{"formula": "Fm-3m BaSe(100) on C2/c Nb2O5(100)", "xc": "ML-r2SCAN+rVV10 with HSE06 band edges", "conduction offset (film less substrate) [eV]": 1.39}
{"formula": "GdNi3Co4O12", "sg": "Im-3", "xc": "ML-r²SCAN", "Young's modulus [GPa]": 311}